Estimates from a network trained on simulations for materials that may not exist

Calculations on TiMgZnPt (P6222) with ML-DFT-r2SCAN yield a Drude plasma frequency of 2.2 eV.

With ML-DFT-r2SCAN, we obtain for YMgAu2Ga2 (P-3m1) a Drude plasma frequency of 5.7 eV.

With ML-DFT-r2SCAN, we obtain for orthorhombic BiGaZn (Cmmm, no. 65) a Drude plasma frequency of 7.6 eV.

Calculations on Sr2ZnSn6Pd (I-4m2) with ML-DFT-r2SCAN yield a Drude plasma frequency of 3.9 eV.